A fitted model's guesses for known or invented materials.

Compound	Theory	Remark	Density [g/cm^3]
non-crystalline tin-germanium-tellurium-selenium (18 at.% Sn, 14 at.% Ge, 58 at.% Te and 10 at.% Se)	ML-r2SCAN+rVV10	a learned potential made the glass	5.65
amorphous Hf72W16Sr12 oxynitride with 35% N	ML-r2SCAN+rVV10	a learned potential made the glass	8.68
amorphous iron-hafnium-boron (69 at.% Fe, 8 at.% Hf and 23 at.% B)	ML-DFT (r2SCAN)	a learned potential made the glass	8.34
a-Hf₇B₃	ML-DFT (r2SCAN)	a learned potential made the glass	12.79
amorphous As21Ge23Se56	ML-r2SCAN+rVV10	a learned potential made the glass	4.34
amorphous Ni40Co30B12Ge18	ML-DFT (r2SCAN)	a learned potential made the glass	8.51
amorphous copper-tantalum-aluminum (60 at.% Cu, 27 at.% Ta and 13 at.% Al)	ML-DFT (r2SCAN)	a learned potential made the glass	10.81
amorphous Bi32La34Se34	ML-r2SCAN+rVV10	a learned potential made the glass	6.99
non-crystalline nickel-titanium-nitrogen (81 at.% Ni, 6 at.% Ti and 13 at.% N)	ML-DFT (r2SCAN)	a learned potential made the glass	8.19
non-crystalline germanium-arsenic-antimony-sulfur (8 at.% Ge, 33 at.% As, 17 at.% Sb and 42 at.% S)	ML-r2SCAN+rVV10	a learned potential made the glass	3.96
non-crystalline Si₁₈.₅Sc₁₅.₅Ca₃O₆₃.₁	ML-r2SCAN+rVV10	a learned potential made the glass	2.97
amorphous aluminum-silicon-boron (65 at.% Al, 18 at.% Si and 17 at.% B)	ML-DFT (r2SCAN)	a learned potential made the glass	3.41
non-crystalline Te₁₆.₁Al₁₄.₇Sn₅O₆₄.₂	ML-r2SCAN+rVV10	a learned potential made the glass	4.87
non-crystalline Si₂₀.₁Nb₁₁.₃O₆₈.₆	ML-r2SCAN+rVV10	a learned potential made the glass	2.92
non-crystalline Y₁₄.₇Al₁₁.₇Si₁₁.₃O₆₂.₃	ML-r2SCAN+rVV10	a learned potential made the glass	3.80
non-crystalline B₂₇.₃Si₇.₁Ta₃O₆₂.₆	ML-r2SCAN+rVV10	a learned potential made the glass	2.51
non-crystalline B₁₉Ta₉.₂P₅.₈O₆₆	ML-r2SCAN+rVV10	a learned potential made the glass	3.89
amorphous In75Ge13Ni12 oxide	ML-r2SCAN+rVV10	a learned potential made the glass	6.50
non-crystalline Sn₂₅.₁Zn₅.₇Hf₃.₅In₁.₁O₆₄.₆	ML-r2SCAN+rVV10	a learned potential made the glass	6.81
non-crystalline Nb₂₃.₄Sc₇.₉Hf₄.₇O₃₂.₆N₃₁.₄	ML-r2SCAN+rVV10	a learned potential made the glass	5.61
amorphous In30Hf24Se46	ML-r2SCAN+rVV10	a learned potential made the glass	7.63
amorphous Ni72Co18B10	ML-DFT (r2SCAN)	a learned potential made the glass	8.71
non-crystalline Si₃₂.₇Al₇.₇O₂₅N₃₄.₆	ML-r2SCAN+rVV10	a learned potential made the glass	2.88
non-crystalline silver-antimony-selenium (64 at.% Ag, 26 at.% Sb and 10 at.% Se)	ML-r2SCAN+rVV10	a learned potential made the glass	8.27
non-crystalline Ti₂₀.₃Zr₈.₅Ta₃.₉O₆₇.₃	ML-r2SCAN+rVV10	a learned potential made the glass	4.98
non-crystalline Si₃₄.₁Y₃.₅Al₁.₆O₃₀.₄N₃₀.₄	ML-r2SCAN+rVV10	a learned potential made the glass	3.02
non-crystalline Nb₂₀.₇Ga₃.₉Ta₃.₃Ti₂.₁O₇₀	ML-r2SCAN+rVV10	a learned potential made the glass	4.60
amorphous Al9Ge4Te47S40	ML-r2SCAN+rVV10	a learned potential made the glass	4.32
non-crystalline In₂₀.₇K₁₂.₆W₇.₃O₅₉.₃	ML-r2SCAN+rVV10	a learned potential made the glass	5.74
amorphous Zr80Ti12N8	ML-DFT (r2SCAN)	a learned potential made the glass	6.27
amorphous Si63Cu21B16 oxynitride with 18% N	ML-r2SCAN+rVV10	a learned potential made the glass	2.73
amorphous Si91Ca9 oxynitride with 25% N	ML-r2SCAN+rVV10	a learned potential made the glass	2.54